Estimates, from a fitted model

Columns: ML-estimated indentation hardness [GPa]; ML-estimated melting point T_m [K]
Co3HoTbDy: 2.86 1317
Hf0.45V0.55S: 5.3 2035
ErI2: 1.02 1115
HoFeAs2: 3.96 1581
Zr3Pr: 1.62 1570
cubic RhTi2 (space group Fd-3m, no. 227): 5.1 1748
Co4Ca3B2O12: 10.1 1599
HfGeSe4 (space group I41/amd): 2.95 1304
Dy3In5S12: 3.19 1375
Rh0.978Ru0.0247Pd0.0013Pt0.006Ni0.006As: 7.3 1414
HoLi3P2O8: 5.2 1434
hexagonal SiNiW (space group P63/mmc, no. 194): 11.8 1911
OsLi4S3: 2.38 1302
NiAsPd: 2.74 1185
PbCu3: 3.51 976
cubic InMn2Hf (space group Fm-3m, no. 225): 4.62 1619
SnSc3S2: 5.1 2057
MnTeP: 3.61 1105
SiMo: 11.2 2253
Nb4Ca5O15: 6.5 2006
Ta0.79Nb0.21C: 17.3 3903
KSmZnS3: 2.13 1433
MnAg: 1.43 1327
Zr0.6Ti0.4B2: 23.2 3375